Machine-learning estimates, not calculations

| Compound | Functional | Work of separation (WoS) [J/m^2] |
|---|---|---|
| Pnma Sb2S3(101) on Pnma Na2S5(011) | ML-r2SCAN+rVV10 | 0.3 |
| orthorhombic Sr2Ge(001) on top of tetragonal Cu2ZnGeS4(001) | ML-r2SCAN+rVV10 | 1.2 |